Gd₄Sb₃Br (I4/mmm) / ML-r²SCAN+rVV10 / elastic shear modulus: 36.4 GPa
HfO₂(111) [Fm-3m] grown on CaMg₂N₂(0001) [P-3m1] / ML-r²SCAN+rVV10 (remark: this method failed a lab check) / work of separation per unit area: 1.04 J m⁻²
Ba-Sr-Mg-Zr compound Ba₂Sr₂Mg₆Zr (Ima2) / ML-r2SCAN / elastic shear modulus: 11.4 GPa
MgFe(SiO₃)₂ (P-1) / ML-r²SCAN+U and HSE06 / static relative permittivity: 7.3
SrVO3 on Ge(110) / ML-r²SCAN with HSE06 band edges (remark: this method failed a lab check) / electron Schottky barrier: 0.45 eV
BaAg2TiO4 (I222) / ML-r2SCAN / CBM effective mass: 0.66 m_e
SrF₂(111) [Fm-3m] grown on ZnAs₂(100) [P2₁/c] / ML-r²SCAN+rVV10 (remark: this method failed a lab check) / work of separation per unit area: 0.34 J m⁻²
Pt(111) [Fm-3m] grown on La₂Hf₂O₇(110) [Fd-3m], coincidence cell 2 / ML-r²SCAN+rVV10 (remark: this method failed a lab check) / work of separation per unit area: 1.01 J m⁻²